Surrogate-model predictions

With ML-predicted HSE06, we obtain for a complex of the Zn-on-Ce substitution and one Sc atom in place of a host Ce atom at nearest-neighbour separation in ceria (CeO2) in Fm-3m (remark: shallow levels aren't counted) a (+2/+1) level measured from the valence band maximum of 0.46 eV.
Calculations on As on Hf's site next to P on O's site in hafnon, HfSiO4 with estimated HSE06 (remark: shallow levels aren't counted) yield a (+6/+4) level measured from the valence band maximum of 1.03 eV.
With ML-HSE06, we obtain for the Be_B-Si_N complex in h-BN in P63/mmc (remark: shallow levels aren't counted) a transition level above valence band (-1/-2) of 4.04 eV.
With ML-predicted HSE06, we obtain for a nearest-neighbor pair of Cd on the Hf site and a Ca_Hf substitution in m-HfO2 (remark: shallow levels aren't counted) a E(0/-1) − E_VBM of 0.93 eV.
Calculations on substitutional beryllium on the zirconium sublattice next to a strontium atom occupying a hafnium site in HfZrO4 in Pc (an ordered alloy) with estimated HSE06 (remark: shallow levels aren't counted) yield a location of ε(0/-1) above the valence band edge of 1.4 eV.
With estimated HSE06, we obtain for a complex of Ga in place of one C atom and interstitial F in diamond (remark: shallow levels aren't counted) a ε(-1/-2) above the valence band maximum of 3.05 eV.
Calculations on the F_N-Ni_i pair in wurtzite GaN with ML-estimated HSE06 (remark: shallow levels aren't counted) yield a transition level above valence band (+2/0) of 2.47 eV.
With ML-predicted HSE06, we obtain for the Ni interstitial with an interstitial Be atom as its nearest neighbour in monoclinic ZrO2 in P21/c (remark: shallow levels aren't counted) a transition level for +3/+2 relative to the VBM of 2.6 eV.
Calculations on a nearest-neighbor pair of a Pt atom occupying a Si site and an O atom occupying a C site in 3C-SiC in F-43m with estimated HSE06 (remark: shallow levels aren't counted) yield a +1/0 thermodynamic level (from VBM) of 0.82 eV.
With ML-predicted HSE06, we obtain for Cl at an interstitial site paired with one Li atom in an interstitial position at nearest-neighbour distance in silicon (remark: shallow levels aren't counted) a ε(+1/0) referenced to the valence band edge of 0.82 eV.
With ML-predicted HSE06, we obtain for a complex of Al at a W site and Ca replacing a W atom in bulk 2H-WS2 (remark: shallow levels aren't counted) a -1/-2 level, VBM-referenced of 0.67 eV.
Calculations on an empty N lattice site next to the N vacancy in β-Si3N4 in P63/m with surrogate HSE06 (remark: shallow levels aren't counted) yield an energy of the -2/-3 transition above the valence band top of 5.35 eV.
With estimated HSE06, we obtain for the Nb_Ga-S_O complex in β-Ga2O3 (remark: shallow levels aren't counted) a transition level for +6/+4 relative to the VBM of 0.75 eV.
Calculations on Ba on Al's site next to Zr on Al's site in rhombohedral LaAlO3 in R-3c with ML-estimated HSE06 (remark: shallow levels aren't counted) yield a transition level above valence band (+1/0) of 1.15 eV.
Calculations on a complex of F at an interstitial site and the Cl_N substitutional defect at nearest-neighbour separation in Si2N2O in Cmc21 with ML-HSE06 (remark: shallow levels aren't counted) yield a location of ε(-2/-3) above the valence band edge of 6.4 eV.
With surrogate HSE06, we obtain for As on O's site next to interstitial H in crystalline InGaZnO4, with Ga and Zn ordered in rows (remark: shallow levels aren't counted) a position of the +4/+2 level above the VBM of 0.82 eV.
Calculations on B on Ga's site next to interstitial C in zinc-blende GaAs with ML-estimated HSE06 (remark: shallow levels aren't counted) yield a transition level above valence band (+2/+1) of 0.11 eV.
With ML-estimated HSE06, we obtain for a complex of P in place of one Si atom and a Li_i interstitial in α-quartz SiO2 (remark: shallow levels aren't counted) a thermodynamic charge transition level (+2/0) from the valence band of 4.31 eV.
With estimated HSE06, we obtain for S on O's site next to Sr on Ge's site in argutite (GeO2) (remark: shallow levels aren't counted) a transition level above valence band (+2/0) of 1.68 eV.
With ML-HSE06, we obtain for a complex of a Fe interstitial and a Mn interstitial in zinc-blende AlAs (remark: shallow levels aren't counted) a ε(+2/+1) referenced to the valence band edge of 0.62 eV.
Calculations on Mo on the Sr sublattice next to Ga on the Ti sublattice in tetragonal SrTiO3 with surrogate HSE06 (remark: shallow levels aren't counted) yield a +2/+1 thermodynamic level (from VBM) of 1.71 eV.
Calculations on a complex of B on the Al site and substitutional C on the Al sublattice in α-Al2O3 with ML-HSE06 (remark: shallow levels aren't counted) yield a ε(+2/+1) referenced to the valence band edge of 0.9 eV.
With estimated HSE06, we obtain for the Te_O-V_O complex in rutile TiO2 (remark: shallow levels aren't counted) a E(+8/+6) − E_VBM of 0.68 eV.
Calculations on Ag at a site normally held by Sn immediately neighbouring one O atom in place of a host Sn atom in rutile SnO2 in P42/mnm with estimated HSE06 (remark: shallow levels aren't counted) yield a position of the 0/-1 level above the VBM of 1.22 eV.